# Output of a DFT surrogate for known or invented materials (not first-principles results)

With ML-r2SCAN+D3, we obtain for non-crystalline antimony-selenium (12 at.% Sb and 88 at.% Se) (remark: a learned potential made the glass) a formation energy of 0.04 eV/atom.

Calculations on non-crystalline Ge$_{26.5}$Y$_{7.6}$Ta$_{3.8}$O$_{38.5}$N$_{23.6}$ with ML-r²SCAN (remark: a learned potential made the glass) yield a formation energy of -1.84 eV/atom.

Calculations on non-crystalline germanium-tellurium-selenium (8 at.% Ge, 6 at.% Te and 86 at.% Se) with ML-r2SCAN+D3 (remark: a learned potential made the glass) yield a formation energy of 0.03 eV/atom.

With ML-r²SCAN, we obtain for amorphous Si71Y19Ti10 oxide (remark: a learned potential made the glass) a formation energy of -3.10 eV/atom.

With ML-r2SCAN+D3, we obtain for non-crystalline germanium-arsenic-antimony-tellurium-sulfur (17 at.% Ge, 33 at.% As, 12 at.% Sb, 30 at.% Te and 8 at.% S) (remark: a learned potential made the glass) a formation energy of 0.05 eV/atom.

Calculations on non-crystalline Si$_{19.5}$Ta$_{11.6}$Y$_{3.1}$O$_{52}$N$_{13.8}$ with ML-r²SCAN (remark: a learned potential made the glass) yield a formation energy of -2.53 eV/atom.

With ML-r2SCAN+D3, we obtain for non-crystalline silicon-arsenic-antimony-selenium (29 at.% Si, 22 at.% As, 16 at.% Sb and 33 at.% Se) (remark: a learned potential made the glass) a formation energy of -0.10 eV/atom.

Calculations on amorphous La74Si22Y4 oxynitride with 20% N with ML-r²SCAN (remark: a learned potential made the glass) yield a formation energy of -2.99 eV/atom.

With ML-r2SCAN+D3, we obtain for amorphous Ge36Si20S44 (remark: a learned potential made the glass) a formation energy of -0.24 eV/atom.

Calculations on non-crystalline antimony-tellurium-selenium (48 at.% Sb, 25 at.% Te and 27 at.% Se) with ML-r2SCAN+D3 (remark: a learned potential made the glass) yield a formation energy of -0.06 eV/atom.

Calculations on non-crystalline Si$_{22.4}$Zr$_{13.1}$O$_{51.6}$N$_{12.9}$ with ML-r²SCAN (remark: a learned potential made the glass) yield a formation energy of -2.66 eV/atom.

Calculations on non-crystalline Y$_{20.1}$Si$_{9.7}$Ti$_{8.9}$O$_{49}$N$_{12.3}$ with ML-r²SCAN (remark: a learned potential made the glass) yield a formation energy of -3.00 eV/atom.

With ML-r2SCAN+D3, we obtain for non-crystalline germanium-silicon-selenium-sulfur (9 at.% Ge, 28 at.% Si, 26 at.% Se and 37 at.% S) (remark: a learned potential made the glass) a formation energy of -0.44 eV/atom.

With ML-r²SCAN, we obtain for non-crystalline Si$_{21.3}$Ta$_{9.2}$Al$_{2.3}$O$_{63.9}$N$_{3.4}$ (remark: a learned potential made the glass) a formation energy of -2.81 eV/atom.

Calculations on non-crystalline gallium-arsenic-antimony-selenium (48 at.% Ga, 14 at.% As, 5 at.% Sb and 33 at.% Se) with ML-r2SCAN+D3 (remark: a learned potential made the glass) yield a formation energy of -0.41 eV/atom.

With ML-r²SCAN, we obtain for amorphous Si45Ta31Al24 oxide (remark: a learned potential made the glass) a formation energy of -2.96 eV/atom.

Calculations on non-crystalline Y$_{19.5}$Si$_{18.3}$Ti$_2$O$_{40.9}$N$_{19.3}$ with ML-r²SCAN (remark: a learned potential made the glass) yield a formation energy of -2.74 eV/atom.

With ML-r²SCAN, we obtain for non-crystalline Sr$_{15.2}$Ti$_{14.3}$Si$_{12.6}$O$_{35.3}$N$_{22.6}$ (remark: a learned potential made the glass) a formation energy of -2.40 eV/atom.

With ML-r²SCAN, we obtain for non-crystalline Si$_{32.2}$Sr$_{7.6}$O$_{36.7}$N$_{23.5}$ (remark: a learned potential made the glass) a formation energy of -2.21 eV/atom.

With ML-r2SCAN+D3, we obtain for non-crystalline germanium-arsenic-selenium (6 at.% Ge, 66 at.% As and 28 at.% Se) (remark: a learned potential made the glass) a formation energy of 0.04 eV/atom.

Calculations on non-crystalline Mg/Ti-doped SiO$_2$ (21 cation % Mg and 3 cation % Ti) with ML-r²SCAN (remark: a learned potential made the glass) yield a formation energy of -2.91 eV/atom.

With ML-r²SCAN, we obtain for amorphous Sb95Sc5 oxide (remark: a learned potential made the glass) a formation energy of -1.83 eV/atom.

Calculations on amorphous La56Si35Sr7Y2 oxynitride with 15% N with ML-r²SCAN (remark: a learned potential made the glass) yield a formation energy of -3.13 eV/atom.

With ML-r²SCAN, we obtain for non-crystalline La-Si-Al-O (cation ratio La:Si:Al = 48:32:20) (remark: a learned potential made the glass) a formation energy of -3.40 eV/atom.